Estimates for ideal, clean interfaces

| Formula | Functional | Remark | Result |
|---|---|---|---|
| Sm(0001) covered by W₂C(101) | ML-estimated r²SCAN+rVV10 | - | work of interfacial separation 3.9 J/m² |
| interface between Sb(0001) and Ta₂C(011̄2) (anti-CdI2 structure) | ML-estimated r²SCAN+rVV10 | this method has passed no lab check, and failed one on pairs that react | work of separation (WoS) 2.3 J/m² |
| interface between Sr(111) and LiGaO₂(010) (β-NaFeO2 structure) | ML-estimated r²SCAN+rVV10 | this method failed a lab check: a work of adhesion's change between two substrates | work of separation (WoS) 2 J/m² |
| hexagonal CdSe(101̄0) covered by CaAgAs(0001) | ML-estimated r²SCAN+rVV10 | - | work of interfacial separation 0.9 J/m² |
| I4/mmm TiGa3(001) on Fm-3m TbAs(100) | ML-estimated r²SCAN+rVV10 | - | work of interfacial separation 1.5 J/m² |
| ZnWO₄(110) covered by Al₅C₃N(0001) | ML-estimated r²SCAN+rVV10 | - | work of interfacial separation 1.5 J/m² |
| IrGe₄(101̄1) covered by ThN(111) | ML-estimated r²SCAN+rVV10 | - | work of interfacial separation 3.3 J/m² |
| MoSi₂(110) covered by Zn(0001) | ML-estimated r²SCAN+rVV10 | - | work of interfacial separation 2.3 J/m² |
| interface between Mg(0001) and LaOBr(001) (matlockite structure) | ML-estimated r²SCAN+rVV10 | this method failed a lab check: a work of adhesion's change between two substrates | work of separation (WoS) 0.2 J/m² |
| BP(111)B covered by SnS₂(0001) | ML-estimated r²SCAN+rVV10 | - | work of interfacial separation 0.7 J/m² |
| Im-3m Li(110) on F-43m ZnS(110) | ML-estimated r²SCAN+rVV10 | this method failed a lab check: work of separation | work of interfacial separation 1.2 J/m² |
| I4/m Ti4O5(101) on Fm-3m PbSe(110) | ML-estimated r²SCAN+rVV10 | this method failed a lab check: work of separation | work of interfacial separation 1.7 J/m² |
| Cmcm ZrSi2(001) on Fm-3m Rh(100) | ML-estimated r²SCAN+rVV10 | - | work of interfacial separation 5.1 J/m² |
| Ba₄As₂O(001) covered by W₂B(001) | ML-estimated r²SCAN+rVV10 | this method failed a lab check: work of separation | work of interfacial separation 1.7 J/m² |
| Zn(0001) covered by TiSb₂(110) | ML-estimated r²SCAN+rVV10 | - | work of interfacial separation 1.2 J/m² |
| Co₂Si(001) covered by YPt₃(110) | ML-estimated r²SCAN+rVV10 | - | work of interfacial separation 4.1 J/m² |